Machine-learning estimates, not calculations

Crystal; Method; Remark; Work per unit area to separate the interface into two free surfaces [J/m2]
LaTe(100) grown on Mg2PN3(100); ML-estimated r2SCAN+rVV10; this method failed a lab check: work of separation; 0.51
HfMo2(111) grown on In4Te3(010); ML-estimated r2SCAN+rVV10; this method failed a lab check: work of separation; 2.19
TiGe2(111) grown on HfSi2(021); ML-estimated r2SCAN+rVV10; -; 1.93
P4mm BaTiO3(110) on Cmcm Ca3VN3(001); ML-estimated r2SCAN+rVV10; -; 1.81